Estimated by a model fitted to DFT

We ran ML-predicted HSE06 on Ba on Hf's site next to interstitial N in baddeleyite-type HfO2 and found that its binding energy for Ba_Hf(-2) + N_i(-3) → Ba_Hf–N_i(-5) is -0.73 eV. We ran ML-HSE06 on Ni on Si's site next to interstitial Fe in 4H-SiC (remark: shallow levels aren't counted) and found that its -1/-2 transition level relative to the CBM (downward) is 0.17 eV.